Estimated by a model fitted to DFT

| compound | theory | work of separation [J/m²] |
|---|---|---|
| tetragonal Ba2SnO4(001)/orthorhombic SrHfO3(101) | estimated r²SCAN+rVV10 | 2.6 |